Machine-learning estimates, not calculations

crystal; theory; remark; result
tetragonal TaRu(111) on a monoclinic Y2Si2O7(110) substrate; ML-r2SCAN+rVV10; this method failed a lab check: work of separation; separation work 1.86 J m⁻²
cubic Ti3InN(100) on a tetragonal MgSb2O6(100) substrate; ML-r2SCAN+rVV10; this method failed a lab check: work of separation; separation work 4.56 J m⁻²
I-4 Ni3P(101) on Pm-3m Ni3Ge(111); ML-r2SCAN+rVV10; -; separation work 3.34 J m⁻²
orthorhombic Pd3S(110) on a tetragonal Mn2Au(001) substrate; ML-r2SCAN+rVV10; -; separation work 3.38 J m⁻²
cubic Cu(111) on an orthorhombic Cs2P3(111) substrate; ML-r2SCAN+rVV10; this method failed a lab check: work of separation; separation work 0.72 J m⁻²
orthorhombic ScAlN2(110) [wurtzite (10-10)] on a tetragonal CuGaTe2(110) substrate; ML-r2SCAN+rVV10; -; separation work 0.92 J m⁻²
rhombohedral NaHoS2(10-14) on a cubic PtP2(100) substrate; ML-r2SCAN+rVV10; -; separation work 1.06 J m⁻²
tetragonal Ta2Se(001) on an orthorhombic RuB2(001) substrate; ML-r2SCAN+rVV10; -; separation work 1.47 J m⁻²
tetragonal NbAs(101) on a tetragonal NbP(103) substrate; ML-r2SCAN+rVV10; -; separation work 2.21 J m⁻²
orthorhombic YCuS2(100) on a tetragonal InGaP2(001) [zincblende (100)] substrate; ML-r2SCAN+rVV10; -; separation work 0.68 J m⁻²
Fd-3m ScNi2(100) on Fm-3m Rh(110); ML-r2SCAN+rVV10; -; separation work 4.76 J m⁻²
orthorhombic SrSn(111) on a cubic Pt(110) substrate; ML-r2SCAN+rVV10; -; separation work 3.5 J m⁻²
cubic PrMg(110) on a cubic KHgF3(110) substrate; ML-r2SCAN+rVV10; this method failed a lab check: work of separation; separation work 4.05 J m⁻²
Pbam Ti9Se2(010) on F-43m AlAs(110); ML-r2SCAN+rVV10; this method failed a lab check: work of separation; separation work 1.28 J m⁻²
orthorhombic Ga(111) on a cubic Mo3Si(110) substrate; ML-r2SCAN+rVV10; -; separation work 4.41 J m⁻²
cubic PtIn2(111) on an orthorhombic YGe3(001) substrate; ML-r2SCAN+rVV10; -; separation work 1.45 J m⁻²
Cmcm CaSO4(100) on Pmmm KAuO2(001); ML-r2SCAN+rVV10; -; separation work 0.36 J m⁻²
Ti(0001) on K-ended KMgF3(001) (cubic perovskite structure); ML-r2SCAN+rVV10; this method failed a lab check: a work of adhesion's change between two substrates; ideal work of separation (W_sep) 0.52 J m⁻²
monoclinic LaTaO4(001) on a cubic ZnS(110) substrate; ML-r2SCAN+rVV10; -; separation work 0.86 J m⁻²
Pb(111) on NaF(110) (rock salt structure); ML-r2SCAN+rVV10; this method failed a lab check: a work of adhesion's change between two substrates; ideal work of separation (W_sep) 0.33 J m⁻²
tetragonal NbAs(001) on a cubic Rb2PtCl6(111) substrate; ML-r2SCAN+rVV10; this method failed a lab check: work of separation; separation work 1.61 J m⁻²
film of Li(110) on Ti-ended 312 MAX-structured Ti3SiC2(0001); ML-r2SCAN+rVV10; this method has passed no lab check, and failed one on pairs that react; ideal work of separation (W_sep) 1.92 J m⁻²
cubic SrS(100) on a tetragonal ZnIn2Te4(100) substrate; ML-r2SCAN+rVV10; -; separation work 0.31 J m⁻²
Pm-3n W(111) on P-3m1 CaMg2N2(0001); ML-r2SCAN+rVV10; this method failed a lab check: work of separation; separation work 2.94 J m⁻²